Calculated results with some random noise added

4H-SiC (P63mc), B on C's site next to Cl on C's site by approximate HSE06 → binding energy for B_C(-1) + Cl_C(0) → B_C–Cl_C(-1) 0.79 eV
θ-Al2O3, Si on Al's site next to interstitial H by approximate HSE06 → binding energy at E_F = mid-gap -0.77 eV
monoclinic HfO2, extra, interstitial F atom beside La in place of one Hf atom by approximate HSE06 (remark: the host may rearrange around La_Hf–F_i(0)) → transition level above valence band (0/-2) 2.18 eV
wurtzite GaN, Ca_Ga-V_Ga pair by approximate HSE06 (remark: the host may rearrange around Ca_Ga–v_Ga(0); Ca_Ga–v_Ga can rearrange into a lower defect) → stabilization energy of the pair in Ca_Ga(-1) + v_Ga(+1) → Ca_Ga–v_Ga(0) 2.03 eV